Q: What does ML-r2SCAN+rVV10 and r2SCAN give for triclinic As5Ca3K3Sn (space group P1, triclinic)?
A: The largest longitudinal g is 72 mV m/N.

Q: What does ML-r²SCAN give for triclinic B2CaGeSe6 (space group P1, triclinic)?
A: The largest longitudinal g is 159 mV m/N.

Q: What does ML-r²SCAN give for triclinic F5GeLi (space group P1, triclinic)?
A: The largest longitudinal g is 122 mV m/N.

Task: estimate the ML-r2SCAN+U and HSE06 result for triclinic AsHf9O20 (space group P1, triclinic).
Answer: largest longitudinal g 39 mV m/N

Task: estimate the ML-r2SCAN and HSE06 result for hexagonal AlMgNd3Se7 (space group P6_3, hexagonal).
Answer: largest longitudinal g 168 mV m/N

Q: What does ML-r²SCAN give for orthorhombic LaO2 (space group Pna2_1, orthorhombic)?
A: The largest longitudinal g is 22 mV m/N.

Task: estimate the ML-r2SCAN+U and HSE06 result for Sc4TaSn7O20 (space group P3m1).
Answer: largest longitudinal g 31 mV m/N

Q: What does ML-r²SCAN give for tetragonal AgAl4C4Li3O16 (space group I-4, tetragonal)?
A: The largest longitudinal g is 38 mV m/N.